TlPF6 [Cmmm] | ML-r²SCAN | integrated IR intensity (strongest peak): 910 km/mol
Ca3LaGaO6 [R-3c, rhombohedral] | ML-r2SCAN+rVV10 and r2SCAN | integrated IR intensity (strongest peak): 1937 km/mol
Be6N2Te3 [R-3c, rhombohedral] | ML-r2SCAN+rVV10 and r2SCAN | integrated IR intensity (strongest peak): 3925 km/mol
cesium hypophosphite (CsH2PO2) [C2/c, monoclinic] | ML-r²SCAN | integrated IR intensity (strongest peak): 648 km/mol
Li2SbO3 [C2/m, monoclinic] | ML-r²SCAN | integrated IR intensity (strongest peak): 815 km/mol
Ca2V2WF17 [P-1] | ML-r2SCAN+U+rVV10 and HSE06 | integrated IR intensity (strongest peak): 1361 km/mol
La2S5 [Pbcn, orthorhombic] | ML-r²SCAN | integrated IR intensity (strongest peak): 458 km/mol
calcium indate (CaIn2O4) [P21/c, monoclinic] | ML-r²SCAN | integrated IR intensity (strongest peak): 683 km/mol